# Surrogate-model predictions for materials that may not exist

With ML-r2SCAN, we obtain for Cd1 Cu2 P4 Si1 [Pc] a bulk modulus B0 of 91 GPa.

With ML-r2SCAN, we obtain for Pd4 Rh1 Ta4 [I4/mmm] a bulk modulus B0 of 226 GPa.

Calculations on Sr2CdUO6 [C2/c] with ML-r2SCAN yield a bulk modulus B0 of 110 GPa.

With ML-r2SCAN+rVV10, we obtain for Sr3PbSeO3 [Cc] a bulk modulus B0 of 57 GPa.